{"compound": "monoclinic Sn2Rb2Te3", "space_group": "C2/c", "method": "ML-r²SCAN+rVV10, without spin-orbit coupling, averaged at 300 K, over all directions", "average hole effective mass [m₀]": 0.72}
{"compound": "amorphous Mg71Si21Mo8 oxide", "method": "an ML model of a learned potential", "density (d) [g/cm³]": 3.13}
{"compound": "non-crystalline tin-arsenic-tellurium-selenium (34 at.% Sn, 8 at.% As, 31 at.% Te and 27 at.% Se)", "method": "ML-r²SCAN+rVV10", "remark": "a learned potential made the glass", "energy of formation [eV/atom]": -0.13}
{"compound": "In0.75Al0.1875Ga0.0625As–GaAs1−xSbx (x = 0.9375) heterointerface on a (001) GaSb substrate", "method": "ML-HSE06 + spin-orbit coupling", "remark": "this method failed a lab check", "valence band step from the second layer to the first layer [eV]": -0.57}
{"compound": "TcNi8B4Pt8Pb", "space_group": "P1", "method": "ML-r2SCAN", "K0 [GPa]": 209}
{"compound": "WCo7", "space_group": "P-6m2", "system": "Co migration by the vacancy mechanism, path: the easiest", "method": "ML-r²SCAN on a learned potential's paths", "migration energy barrier [eV]": 0.94}
{"compound": "rhombohedral Mo4Ag12O17(01-12)", "space_group": "R-3m", "method": "ML-r²SCAN+rVV10", "ionisation energy [eV]": 5.68}
{"compound": "RuAl(110) on lithium metasilicate-structured Li2SiO3(100)", "method": "ML-r²SCAN+rVV10 with HSE06 band edges", "electron barrier height [eV]": 3.16}
{"compound": "β-Al0.25In0.25Ga1.5O3–β-(AlxIn1−x)2O3 (x = 0.75) heterointerface on a (−201) β-AlGaO3 substrate", "method": "an ML model of a dielectric-dependent hybrid + spin-orbit coupling", "remark": "this method failed a lab check", "valence band step from the second layer to the first layer [eV]": 0.16}
{"compound": "orthorhombic Ga5As3S3", "space_group": "Pmm2", "system": "Mg at the Ga position (MgGa)", "method": "ML-r²SCAN with HSE06 band edges", "remark": "further charges may be stable", "(0/-1) level relative to the valence band maximum [eV]": 0.43}
{"compound": "La6Sn2CO", "space_group": "Fm-3m", "method": "ML-r2SCAN", "K0 [GPa]": 69}
{"compound": "Ba(110) on TiSi(001) (FeB structure)", "method": "ML-r²SCAN+rVV10", "remark": "this method failed a lab check", "separation work [J m⁻²]": 1.54}
{"compound": "non-crystalline germanium-tellurium-selenium (4 at.% Ge, 50 at.% Te and 46 at.% Se)", "method": "ML-r²SCAN+rVV10", "remark": "a learned potential made the glass", "mass per unit volume [g/cm³]": 5.11}
{"compound": "non-crystalline Ge25.8Bi9.1O65.2", "method": "ML-r²SCAN+rVV10", "remark": "a learned potential made the glass", "energy of formation [eV/atom]": -1.63}
{"compound": "CuZn(110) on TiAl-ended antiperovskite-structured Ti3AlC(001)", "method": "ML-r²SCAN+rVV10", "remark": "this method failed a lab check", "separation work [J m⁻²]": 2.79}
{"compound": "cubic NiAl(110) grown on orthorhombic Ba2ZnBi2(010)", "method": "ML-r²SCAN+rVV10", "remark": "this method failed a lab check", "ideal work of separation (W_sep) [J m⁻²]": 1.03}
{"compound": "non-crystalline tungsten-arsenic-antimony-tellurium (16 at.% W, 38 at.% As, 7 at.% Sb and 39 at.% Te)", "method": "ML-r²SCAN+rVV10", "remark": "a learned potential made the glass", "mass per unit volume [g/cm³]": 6.26}
{"compound": "orthorhombic Sr3P4(100)/orthorhombic TaVO5(100) heterojunction", "method": "ML-r²SCAN+rVV10 with HSE06 band edges", "valence band step from the substrate to the film [eV]": 3.05}
{"compound": "BaMoS4", "space_group": "I41/a", "method": "ML-r²SCAN+rVV10", "me* [m₀]": 1.39}
{"compound": "Sr3TiSi2SO8", "space_group": "R3c", "method": "ML-r2SCAN", "me* [m₀]": 8.4}
{"compound": "tetragonal TiTbCsO4", "space_group": "P-421m", "method": "ML-r2SCAN", "G [GPa]": 35.0}
{"compound": "cubic CaSe(100) grown on cubic TaN(100)", "method": "ML-r²SCAN+rVV10", "remark": "this method failed a lab check", "ideal work of separation (W_sep) [J m⁻²]": 0.77}
{"compound": "tetragonal AlHfGe", "space_group": "P4/nmm", "system": "Al/Ge site exchange, charge: 0", "method": "ML-r2SCAN", "formation energy of a close antisite pair [eV]": 0.89}
{"compound": "monoclinic SnGaAgSeS3", "space_group": "C2/m", "method": "ML-HSE06", "estimated E_gap [eV]": 1.30}